Estimated by a model fitted to DFT

- diamond, nearest-neighbour pair of Sn substituting for C and Re occupying one C site: surrogate HSE06 energy lowering upon pairing, Re_C(-1) + Sn_C(0) → Re_C–Sn_C(-1) 0.95 eV